Learned estimates of DFT results for real and hypothetical materials:

| Formula | Theory | Intergranular segregation free energy [eV] |
|---|---|---|
| Ta in the Ru matrix (T = 600 K) | ML-r2SCAN meta-GGA | -0.26 |
| Te in the Al matrix (T = 500 K) | ML-r2SCAN meta-GGA | -1.09 |
| Tl in the Ta matrix (T = 400 K) | ML-r2SCAN meta-GGA | -0.56 |
| Sb in the Ir matrix (T = 650 K) | ML-r2SCAN meta-GGA | -1.04 |